Output of a DFT surrogate for real and hypothetical materials (not calculations):

Q: What does ML-DFT (r2SCAN) give for neutral v_{Nb} in Nb19Ge5 (Pmmm, no. 47) (Nb-rich regime)?
A: The formation enthalpy is 1.31 eV.

Task: estimate the ML-DFT (r2SCAN) result for neutral v_{N} in Zn2Li5N3 (R3m, no. 160) (N-rich regime).
Answer: formation enthalpy 1.83 eV

Q: What does ML-hybrid DFT (HSE06) give for neutral v_{O} in Ta2Se2O11 (C2/c, no. 15) (O-rich regime)?
A: The formation enthalpy is 1.22 eV.

Q: What does ML-r2SCAN+U give for neutral Va_{O} in lithium orthovanadate (I-42m, no. 121) (O-rich regime)?
A: The formation enthalpy is 5.75 eV.

Task: estimate the ML-DFT (r2SCAN) result for a neutral Pd vacancy in MgPdIn4 (Cmcm) (Pd-rich).
Answer: formation enthalpy 1.60 eV

Q: What does ML-DFT (r2SCAN) give for neutral v_{O} in Pd3Ba4O10 (Cmce, no. 64) (O-rich regime)?
A: The formation enthalpy is 1.54 eV.

Task: estimate the ML-r2SCAN+rVV10 result for neutral v_{Si} in silicon ditelluride (I-4, no. 82) (Si-rich regime).
Answer: formation enthalpy 1.46 eV

Q: What does ML-DFT (r2SCAN) give for neutral v_{C} in Sr2CO4 (Pnma, no. 62) (C-rich regime)?
A: The formation enthalpy is 7.71 eV.

Task: estimate the ML-DFT (r2SCAN) result for neutral v_{P} in P5N5Br10 (P-1, no. 2) (P-rich regime).
Answer: formation enthalpy 4.26 eV

Q: What does ML-DFT (r2SCAN) give for neutral v_{Se} in olivine-type Mg2SiSe4 (Se-rich regime)?
A: The formation enthalpy is 2.64 eV.

Q: What does ML-DFT (r2SCAN) give for neutral v_{W} in WFeO2 (P63/mmc, no. 194) (W-rich regime)?
A: The formation enthalpy is 0.10 eV.

Task: estimate the ML-DFT (r2SCAN) result for neutral v_{Zn} in Pd12Hg3Ag10Zn3Zr4 (P4mm, no. 99) (Zn-rich regime).
Answer: formation enthalpy 1.39 eV

Q: What does ML-DFT (r2SCAN) give for neutral v_{Zn} in Zn3Cu9Y2 (C222, no. 21) (Zn-rich regime)?
A: The formation enthalpy is 1.51 eV.

Q: What does ML-DFT (r2SCAN) give for a neutral O vacancy in Na8Te2SeSO8 (Fmm2) (O-rich)?
A: The formation enthalpy is 2.94 eV.

Q: What does ML-DFT (r2SCAN) give for a neutral Tb vacancy in TbCu2Si2 (I4/mmm) (Tb-rich)?
A: The formation enthalpy is 4.76 eV.

Q: What does ML-DFT (r2SCAN) give for neutral v_{Se} in Nb3W2Se12 (Pbcn, no. 60) (Se-rich regime)?
A: The formation enthalpy is 1.74 eV.

Task: estimate the ML-r2SCAN+rVV10 result for neutral v_{Te} in HgNa2Te2 (Ibam, no. 72) (Te-rich regime).
Answer: formation enthalpy 1.39 eV

Task: estimate the ML-DFT (r2SCAN) result for neutral v_{La} in Sn2AlLa2 (C2/m, no. 12) (La-rich regime).
Answer: formation enthalpy 3.10 eV

Q: What does ML-DFT (r2SCAN) give for neutral v_{Au} in AlAuSi2 (P21/m, no. 11) (Au-rich regime)?
A: The formation enthalpy is 1.51 eV.

Task: estimate the ML-DFT (r2SCAN) result for neutral v_{O} in Cu2LuGdO2Te2 (P4mm, no. 99) (O-rich regime).
Answer: formation enthalpy 6.45 eV

Q: What does ML-DFT (r2SCAN) give for a neutral N vacancy in La36N19 (Cm) (N-rich)?
A: The formation enthalpy is 3.29 eV.

Q: What does ML-DFT (r2SCAN) give for neutral Va_{V} in BaGeV2S8 (P-1, no. 2) (V-rich regime)?
A: The formation enthalpy is 4.71 eV.

Task: estimate the ML-r2SCAN+rVV10 result for neutral v_{Te} in Sn4Te4 (P21/c, no. 14) (Te-rich regime).
Answer: formation enthalpy 1.93 eV

Q: What does ML-DFT (r2SCAN) give for neutral v_{Si} in ZnCaSi2O6 (C2/c, no. 15) (Si-rich regime)?
A: The formation enthalpy is 11.90 eV.